Approximate values from a learned model for materials that may not exist (not simulated directly).

[ML-r2SCAN] Li2CaO2 (space group P-3m1), Li_O + O_Li antisite pair, charge: 0: total energy change on exchanging the positions of two nearby atoms = 7.20 eV